Estimates for ideal, clean interfaces

We ran ML-r²SCAN+rVV10 on Fd-3m MgCu2(100) on Cmcm Zr3AlN(021) and found that its work of separation is 3 J/m².
We ran ML-r²SCAN+rVV10 on Cu3Au(111)/Pd-ended PdCoO2(0001) (delafossite type) (remark: this method has passed no lab check, and failed one on pairs that react) and found that its work of separation is 3.9 J/m².
When CsCl-type NdCd(110) on orthorhombic YAlO3(001) is calculated with ML-r²SCAN+rVV10 (remark: this method failed a lab check: work of separation), the work of separation is 1.8 J/m².
When Pm-3m NbRh3(100) on P-4m2 InGaP2(001) [zincblende (100)] is calculated with ML-r²SCAN+rVV10 (remark: this method failed a lab check: work of separation), the work of separation is 3.9 J/m².
When cubic HoTe(100) on cubic PbS(100) is calculated with ML-r²SCAN+rVV10 (remark: this method failed a lab check: work of separation), the work of separation is 1 J/m².
We ran ML-r²SCAN+rVV10 on cubic Fe(100) on monoclinic Al2O3(100) (remark: this method failed a lab check: work of separation) and found that its work of separation is 1.5 J/m².
When monoclinic MgV2O6(10-1) on hexagonal MoTe2(0001) is calculated with ML-r²SCAN+rVV10, the work of separation is 0.4 J/m².
We ran ML-r²SCAN+rVV10 on P63/mmc K3As(0001) on Immm Li2PdO2(011) and found that its work of separation is 0.7 J/m².
We ran ML-r²SCAN+rVV10 on trigonal Ge2As2Te5(0001) on cubic K2Pt(111) and found that its work of separation is 0.4 J/m².
We ran ML-r²SCAN+rVV10 on monoclinic Cu2SnS3(010) on monoclinic Cu2SiSe3(010) and found that its work of separation is 1.2 J/m².
When Pm-3m LaSn3(100) on Fm-3m Pt(111) is calculated with ML-r²SCAN+rVV10, the work of separation is 3.5 J/m².
We ran ML-r²SCAN+rVV10 on orthorhombic K2PtS2(001) on hexagonal CaIn2P2(0001) and found that its work of separation is 0.5 J/m².
We ran ML-r²SCAN+rVV10 on I41/amd Sn(110) on Fm-3m MgO(100) (remark: this method failed a lab check: work of separation) and found that its work of separation is 0.4 J/m².
We ran ML-r²SCAN+rVV10 on tetragonal TiAlN2(110) [rock salt (100)] on cubic CdS(100) (remark: this method failed a lab check: work of separation) and found that its work of separation is 1.1 J/m².
We ran ML-r²SCAN+rVV10 on α-Mg3Sb2(0001) on trigonal MgAl2C2(0001) and found that its work of separation is 1.1 J/m².
We ran ML-r²SCAN+rVV10 on cubic InP(100) on zinc-blende ZnTe(110) and found that its work of separation is 0.6 J/m².